Surrogate-model predictions

* beta-Ga2O3 (C2/m), Cl atom at an interstitial site beside substitutional C on the O sublattice: ML-HSE06 (remark: shallow levels aren't counted) transition level below conduction band (+1/0) 1.06 eV
* monoclinic HfO2, Be_Hf-N_i complex: estimated HSE06 (remark: shallow levels aren't counted) +1/0 level below the conduction band minimum 3.69 eV
* rhombohedral LaAlO3, complex of Be in place of one Al atom and Ta in place of one La atom: ML-estimated HSE06 (remark: shallow levels aren't counted) CBM-referenced depth of ε(+3/+2) 4.95 eV
* 4H-SiC (P63mc), F on C's site next to vanadium (V, which isn't a vacancy) on C's site: ML-HSE06 (remark: shallow levels aren't counted) donor ionization energy (1+/0) 0.89 eV
* wurtzite AlN (P63mc), arsenic replacing a nitrogen atom paired with gallium replacing a nitrogen atom: surrogate HSE06 (remark: shallow levels aren't counted) E_C − ε(+1/0) 3.14 eV
* monoclinic ZrO2, nearest-neighbor pair of substitutional Li on the Zr sublattice and an Al_Zr substitution: ML-HSE06 (remark: shallow levels aren't counted) energy of the 0/-1 transition below the conduction band bottom 4.01 eV
* zincblende AlAs, Ge replacing Al neighboring interstitial vanadium: surrogate HSE06 (remark: shallow levels aren't counted) (3+/2+) CTL below the CBM 1.83 eV
* c-BN, Hf-on-B substitution paired with the Mg-on-B substitution at nearest-neighbour distance: ML-HSE06 (remark: shallow levels aren't counted) transition level below conduction band (0/-1) 0.32 eV
* beta-Si3N4 (P63/m), single Be atom replacing Si and a vacant Si site side by side: ML-predicted HSE06 (remark: shallow levels aren't counted) 0/-1 level below the conduction band minimum 4.51 eV
* quartz (SiO2) (P3221), Cu replacing a Si atom paired with a H_i interstitial: ML-predicted HSE06 (remark: shallow levels aren't counted) E_C − ε(0/-1) 5.52 eV
* B4 ZnO, tantalum replacing a zinc atom next to an extra, interstitial carbon atom: ML-HSE06 (remark: shallow levels aren't counted) transition level below conduction band (+2/+1) 0.52 eV
* zinc-blende GaAs (F-43m), Li_Ga-Sn_Ga pair: surrogate HSE06 (remark: shallow levels aren't counted) transition level below conduction band (0/-1) 1.3 eV
* bixbyite In2O3, lanthanum replacing an indium atom beside iron at an indium site: ML-predicted HSE06 (remark: shallow levels aren't counted) E_C − ε(0/-1) 0.1 eV
* cubic boron monoarsenide (#216), aluminum substitutional on boron paired with a vanadium interstitial: ML-estimated hybrid DFT (HSE06) (remark: shallow levels aren't counted) (+1/0) thermodynamic transition level below the conduction band edge 0.44 eV
* wurtzite GaN, single S atom replacing N adjacent to a single F interstitial: ML-estimated HSE06 (remark: shallow levels aren't counted) transition level below conduction band (+2/0) 2.94 eV
* sinoite (Si2N2O), N_i interstitial beside hafnium on the silicon site: ML-estimated HSE06 (remark: shallow levels aren't counted) transition level below conduction band (-1/-2) 1.96 eV
* diamond cubic Si (Fd-3m), Be replacing a Si atom paired with an O atom at an interstitial site: surrogate HSE06 (remark: shallow levels aren't counted) CBM-referenced depth of ε(-1/-2) 0.8 eV
* θ-Al2O3 (C2/m), defect pair of a vanadium interstitial and substitutional gallium on the aluminum site: surrogate HSE (remark: shallow levels aren't counted) transition level ε(−/0) measured down from the CBM 0.49 eV
* SiGe, ordered as zinc blende (the real alloy is random), Cu on Ge's site next to H on Ge's site: ML-predicted HSE06 (remark: shallow levels aren't counted) E_C − ε(0/-1) 1.04 eV
* rock-salt MgO, Sb_Mg substitution beside hafnium at a magnesium site: ML-predicted HSE06 (remark: shallow levels aren't counted) distance of the +3/+1 level below the conduction band 2.05 eV